Estimates for ideal, clean interfaces

Compound & Functional & Remark & Result \\
\hline
Fm-3m Ir2P(100) on P63/mmc Nb2GaC(0001) & surrogate r2SCAN+rVV10 & - & ideal work of separation (W$_{sep}$) 6.6 J/m^2 \\
BiNbO$_4$(010) [Pnna] on top of CuInSe$_2$(103) [I-42d] & surrogate r2SCAN+rVV10 & - & ideal work of separation (W$_{sep}$) 0.5 J/m^2 \\
MgAl$_2$O$_4$(110) [Fd-3m] on top of RbGeI$_3$(110) [Pm-3m] & surrogate r2SCAN+rVV10 & - & ideal work of separation (W$_{sep}$) 0.6 J/m^2 \\
Mo$_2$N(100) [I4$_1$/amd] on top of ThOTe(001) [P4/nmm] & surrogate r2SCAN+rVV10 & this method failed a lab check: work of separation & ideal work of separation (W$_{sep}$) 1 J/m^2 \\
Ge(110) [Fd-3m] on top of AgCl(100) [Fm-3m] & surrogate r2SCAN+rVV10 & - & ideal work of separation (W$_{sep}$) 0.8 J/m^2 \\
Sr(001) on La-ended La2SiO5(010) (X1 oxyorthosilicate structure) & surrogate r2SCAN+rVV10 & this method failed a lab check: a work of adhesion's change between two substrates & separation work 0.7 J/m^2 \\
LaRu$_2$(111) [Fd-3m] on top of Pd(110) [Fm-3m] & surrogate r2SCAN+rVV10 & - & ideal work of separation (W$_{sep}$) 4 J/m^2 \\
CaF$_2$(111) [Fm-3m] on top of K$_2$Te(111) [Fm-3m] & surrogate r2SCAN+rVV10 & - & ideal work of separation (W$_{sep}$) 0.2 J/m^2 \\